Task: estimate the ML-r²SCAN+rVV10 result for IrO2 (110) deposited on Rh2P (111) (remark: this method failed a lab check).
Answer: work of interfacial separation 2.13 J/m^2